Estimated by a model fitted to DFT

BaTiO3 (010) (Amm2) with a Pt2B (0001) (P63/mmc) overlayer was studied in estimated r2SCAN+rVV10 (remark: this method failed a lab check: work of separation), where its work of separation per unit area equals 1.29 J m-2.
Within estimated r2SCAN+rVV10, GdNbO4 (010) (C2/c) with a NbRu (111) (P4/mmm) overlayer (remark: this method failed a lab check: work of separation) is found to have a work of separation per unit area of 1.73 J m-2.
Within estimated r2SCAN+rVV10, NiSb (0001) (P63/mmc) with a ZrTe (10-11) (P-6m2) overlayer is found to have a work of separation per unit area of 3.06 J m-2.
Within estimated r2SCAN+rVV10, BaSrTi2O6 (110) (I4mm) [perovskite (100)] with a Bi2TeO6 (010) (Cmce) overlayer is found to have a work of separation per unit area of 1.61 J m-2.
Immm Sr2PdO3(001) on P42/mnm TiO2(110) was studied in estimated r2SCAN+rVV10, where its work of separation per unit area equals 0.72 J m-2.
Ta3Al2C (100) (P4132) with a ZrS (001) (P4/nmm) overlayer was studied in estimated r2SCAN+rVV10, where its work of separation per unit area equals 1.87 J m-2.
Within estimated r2SCAN+rVV10, a film of Mg (0001) on rock salt-type VN (001) (remark: this method has passed no lab check, and failed one on pairs that react) is found to have an interface separation energy of 1.5 J m-2.
Ba4As2O (001) (I4/mmm) with an YGe3 (010) (Cmcm) overlayer was studied in estimated r2SCAN+rVV10 (remark: this method failed a lab check: work of separation), where its work of separation per unit area equals 1.03 J m-2.
Cmce KO(110) on R-3m RbErS2(10-11) was studied in estimated r2SCAN+rVV10, where its work of separation per unit area equals 0.62 J m-2.
Ir(111) on Sn-ended Zr2SnC(0001) (211 MAX structure) was studied in estimated r2SCAN+rVV10 (remark: this method has passed no lab check, and failed one on pairs that react), where its interface separation energy equals 3.81 J m-2.
Within estimated r2SCAN+rVV10, SiO2 (10-10) (P3221) with a TiRu (110) (Pm-3m) overlayer (remark: this method failed a lab check: work of separation) is found to have a work of separation per unit area of 3.33 J m-2.
Fm-3m Li2S(110) on Fm-3m NaCl(110) was studied in estimated r2SCAN+rVV10, where its work of separation per unit area equals 0.78 J m-2.
Within estimated r2SCAN+rVV10, TmTl (111) (Pm-3m) with a Mg (10-10) (P63/mmc) overlayer is found to have a work of separation per unit area of 1.6 J m-2.
a film of Mg (0001) on MnP-type NiGe (011) was studied in estimated r2SCAN+rVV10 (remark: this method has passed no lab check, and failed one on pairs that react), where its interface separation energy equals 1.92 J m-2.
P212121 BaGeO3(001) on Pmn21 Te2SO7(010) was studied in estimated r2SCAN+rVV10, where its work of separation per unit area equals 0.17 J m-2.
Within estimated r2SCAN+rVV10, CuInTe2 (103) (I-42d) with a NbP (101) (I41md) overlayer (remark: this method failed a lab check: work of separation) is found to have a work of separation per unit area of 1.98 J m-2.